Machine-learning estimates, not calculations

| compound | theory | remark | result |
|---|---|---|---|
| CsCl-type TmTl(111)/orthorhombic Mo₂C(010) stack | ML-r2SCAN+rVV10 | - | work of interfacial separation 3.3 J/m² |
| trigonal V₆C₅(0001)/L12 ThRh₃(111) stack | ML-r2SCAN+rVV10 | - | work of interfacial separation 4.83 J/m² |
| rhombohedral LaCuO₃(112̄0)/rhombohedral SrCN₂(011̄2) stack | ML-r2SCAN+rVV10 | this method failed a lab check: work of separation | work of interfacial separation 1.06 J/m² |
| Pnnm Zr2Se(100) on Fm-3m Rh(111) | ML-r2SCAN+rVV10 | - | work of interfacial separation 3.2 J/m² |
| fcc Au(111)/tetragonal MgSiAs₂(001) stack | ML-r2SCAN+rVV10 | this method failed a lab check: work of separation | work of interfacial separation 1.56 J/m² |
| YOF(0001)/CoAl(110) interface | ML-r2SCAN+rVV10 | this method failed a lab check: a work of adhesion's change between two substrates | work of separation (WoS) 0.38 J/m² |
| I41/amd MoB(001) on I41md NbP(001) | ML-r2SCAN+rVV10 | - | work of interfacial separation 4.52 J/m² |
| cubic La₂Hf₂O₇(110)/monoclinic ZrS₃(001) stack | ML-r2SCAN+rVV10 | - | work of interfacial separation 0.37 J/m² |